Estimates, from a fitted model

ML-estimated fundamental band gap [electron volts]:
Cd₀.₀₆Ga₀.₉₂S₀.₀₈As₀.₉₄: 1.4
Cd₀.₇₂Mn₀.₂₈Te: 1.9
MoLi₂S₄: 2.2
TlTmS₂: 2.0
NiMn₃Se₄: 1.3
Ru₀.₉Br₀.₁Se₁.₉₆: 0.9
Cs3Sb0.82Bi1.18Cl9: 2.8
NaLaGa₄S₈: 3.2